* In0.5Al0.5P/AlAs0.4375Sb0.5625 on In0.25Ga0.75As(001): ML-HSE06 + SOC (remark: this method failed a lab check) valence-band edge of In0.5Al0.5P above that of AlAs0.4375Sb0.5625 -0.9 eV
* HgTe/In0.875Ga0.125As heterostructure on Zn0.125Cd0.875Te(001): ML-HSE06 + SOC (remark: this method failed a lab check) valence-band edge of HgTe above that of In0.875Ga0.125As 0.1 eV
* In0.75Ga0.25As0.4375P0.5625/In0.125Ga0.875As0.8125P0.1875 on Ge(110): ML-HSE06 + SOC (remark: this method failed a lab check) valence-band edge of In0.75Ga0.25As0.4375P0.5625 above that of In0.125Ga0.875As0.8125P0.1875 0.0 eV
* GaAs0.8125Sb0.1875/Cd0.4375Mg0.5625S0.8125Se0.1875 on Si0.28125Ge0.71875(001): ML-HSE06 + SOC (remark: this method failed a lab check) valence-band edge of GaAs0.8125Sb0.1875 above that of Cd0.4375Mg0.5625S0.8125Se0.1875 2.1 eV
* GaN/In0.1875Al0.0625Ga0.75N heterostructure on In0.1875Al0.8125N(0001): ML-HSE06 + SOC (remark: this method failed a lab check) valence-band edge of GaN above that of In0.1875Al0.0625Ga0.75N -0.2 eV
* Si0.3125Ge0.6875/Al0.125Ga0.875P0.5Sb0.5 heterostructure on GaAs(110): ML-HSE06 + SOC (remark: this method failed a lab check) valence-band edge of Si0.3125Ge0.6875 above that of Al0.125Ga0.875P0.5Sb0.5 0.0 eV
* Hg0.25Mg0.75Se0.8125Te0.1875/GaSb heterostructure on GaSb(110): ML-HSE06 + SOC (remark: this method failed a lab check) valence-band edge of Hg0.25Mg0.75Se0.8125Te0.1875 above that of GaSb -1.6 eV
* Al0.5625Ga0.4375As0.5625P0.4375/ZnS0.625Te0.375 heterostructure on GaAs(110): ML-HSE06 + SOC (remark: this method failed a lab check) valence-band edge of Al0.5625Ga0.4375As0.5625P0.4375 above that of ZnS0.625Te0.375 0.2 eV
* InAs0.375P0.625/GaSb heterostructure on ZnTe(001): ML-HSE06 + SOC (remark: this method failed a lab check) valence-band edge of InAs0.375P0.625 above that of GaSb -0.8 eV
* AlAs0.8125P0.1875/Ge0.90625Sn0.09375 heterostructure on Si0.5Ge0.5(001): ML-HSE06 + SOC (remark: this method failed a lab check) valence-band edge of AlAs0.8125P0.1875 above that of Ge0.90625Sn0.09375 -1.5 eV
* ZnTe/In0.375Ga0.625As0.5Sb0.5 on InAs(110): ML-HSE06 + SOC (remark: this method failed a lab check) valence-band edge of ZnTe above that of In0.375Ga0.625As0.5Sb0.5 -0.5 eV
* In0.5625Ga0.4375P/In0.5Ga0.5As heterostructure on GaAs(110): ML-HSE06 + SOC (remark: this method failed a lab check) valence-band edge of In0.5625Ga0.4375P above that of In0.5Ga0.5As -0.7 eV
* CdSe/Hg0.1875Zn0.8125S0.0625Te0.9375 heterostructure on ZnTe(001): ML-HSE06 + SOC (remark: this method failed a lab check) valence-band edge of CdSe above that of Hg0.1875Zn0.8125S0.0625Te0.9375 -0.9 eV
* Al0.125Ga0.875As0.125Sb0.875/In0.75Al0.25As heterostructure on InAs(001): ML-HSE06 + SOC (remark: this method failed a lab check) valence-band edge of Al0.125Ga0.875As0.125Sb0.875 above that of In0.75Al0.25As 0.6 eV
* GaAs0.875P0.125/GaAs on Ge(110): ML-HSE06 + SOC (remark: this method failed a lab check) valence-band edge of GaAs0.875P0.125 above that of GaAs 0.0 eV
* Al0.8125Ga0.1875As0.625Sb0.375/In0.0625Al0.1875Ga0.75Sb heterostructure on GaSb(110): ML-HSE06 + SOC (remark: this method failed a lab check) valence-band edge of Al0.8125Ga0.1875As0.625Sb0.375 above that of In0.0625Al0.1875Ga0.75Sb -0.5 eV
* In0.625Ga0.375As0.625Sb0.375/InSb heterostructure on InAs(001): ML-HSE06 + SOC (remark: this method failed a lab check) valence-band edge of In0.625Ga0.375As0.625Sb0.375 above that of InSb -0.6 eV
* In0.1875Ga0.8125N/In0.3125Al0.25Ga0.4375N on GaN(0001): ML-HSE06 + SOC (remark: this method failed a lab check) valence-band edge of In0.1875Ga0.8125N above that of In0.3125Al0.25Ga0.4375N 0.1 eV
* InAs0.375P0.625/Al0.25Ga0.75As0.4375P0.5625 on In0.25Ga0.75As(001): ML-HSE06 + SOC (remark: this method failed a lab check) valence-band edge of InAs0.375P0.625 above that of Al0.25Ga0.75As0.4375P0.5625 0.1 eV
* Al0.875Ga0.125Sb/CdSe0.5Te0.5 heterostructure on GaSb(001): ML-HSE06 + SOC (remark: this method failed a lab check) valence-band edge of Al0.875Ga0.125Sb above that of CdSe0.5Te0.5 0.6 eV
* In0.25Ga0.75P/In0.8125Ga0.1875As heterostructure on In0.125Ga0.875As(001): ML-HSE06 + SOC (remark: this method failed a lab check) valence-band edge of In0.25Ga0.75P above that of In0.8125Ga0.1875As -0.6 eV
* In0.5625Ga0.4375As0.125P0.875/In0.125Al0.8125Ga0.0625As heterostructure on GaAs(110): ML-HSE06 + SOC (remark: this method failed a lab check) valence-band edge of In0.5625Ga0.4375As0.125P0.875 above that of In0.125Al0.8125Ga0.0625As 0.0 eV
* Al0.0625Ga0.9375Sb/InP heterostructure on InP(001): ML-HSE06 + SOC (remark: this method failed a lab check) valence-band edge of Al0.0625Ga0.9375Sb above that of InP 1.3 eV
* GaAs0.125Sb0.875/In0.9375Ga0.0625As on In0.625Al0.375As(001): ML-HSE06 + SOC (remark: this method failed a lab check) valence-band edge of GaAs0.125Sb0.875 above that of In0.9375Ga0.0625As 0.6 eV